Learned estimates of DFT results for materials that may not exist (not simulated directly).

[ML-HSE06] zinc oxide (ZnO) [#216], N_{O} (remark: further charges may be stable): acceptor ionization energy (-1/0) = 1.5 eV
[ML-r²SCAN with HSE06 band edges] FeGaAl2 [P42/mnm], Mg on Ga's site (remark: further charges may be stable): acceptor ionization energy (-1/0) = 0.1 eV
[ML-HSE06] As4CdMgSn2 [#82], Mo_{Sn} (remark: further charges may be stable): acceptor ionization energy (-1/0) = 0.8 eV
[ML-DD-RSH-CAM] CdZnGe2P4 [I-4], Co on Zn's site (remark: further charges may be stable): acceptor ionization energy (-1/0) = 1.3 eV
[ML-r²SCAN+rVV10 with HSE06 band edges] PSScSe3 [#2], Al_{Sc} (remark: further charges may be stable): acceptor ionization energy (-1/0) = 2.0 eV
[ML-r²SCAN+rVV10 with HSE06 band edges] Bi2Te2S [R-3m], F on S's site (remark: further charges may be stable): acceptor ionization energy (-1/0) = 0.9 eV
[ML-r²SCAN with HSE06 band edges] Bi14O16(SeO4)5 [C2], N on O's site (remark: further charges may be stable): acceptor ionization energy (-1/0) = 1.2 eV
[ML-r²SCAN with HSE06 band edges] Ca3Hf4O12Sr [#6], Nb_{Sr} (remark: further charges may be stable): acceptor ionization energy (-1/0) = 5.1 eV
[ML-r²SCAN with HSE06 band edges] Mo2RuSe4 [#2], N_{Se} (remark: further charges may be stable): acceptor ionization energy (-1/0) = 0.3 eV
[ML-r²SCAN+rVV10 with HSE06 band edges] As2Pd3S8 [#164], S_{i} (remark: further charges may be stable): acceptor ionization energy (-1/0) = 2.0 eV
[ML-DD-RSH-CAM] K3Zn2F7 [I4/mmm], Ga on Zn's site (remark: further charges may be stable): acceptor ionization energy (-1/0) = 8.8 eV
[ML-r²SCAN+rVV10 with HSE06 band edges] Ag2CdS4Si [#7], Cd_{Si} (remark: further charges may be stable): acceptor ionization energy (-1/0) = 0.7 eV
[ML-HSE06] Al2InSb3 [#9], Ho_{Al} (remark: further charges may be stable; 4f levels left out): acceptor ionization energy (-1/0) = 1.6 eV
[ML-HSE06] BaGa4O7 [#31], Fe_{Ga} (remark: further charges may be stable): acceptor ionization energy (-1/0) = 3.7 eV
[ML-HSE06] Ca2ZrTiSi2O10 [P-1], Ni on Zr's site (remark: further charges may be stable): acceptor ionization energy (-1/0) = 1.4 eV
[ML-HSE06] AsTeS2 [P1], S on As's site (remark: further charges may be stable): acceptor ionization energy (-1/0) = 0.7 eV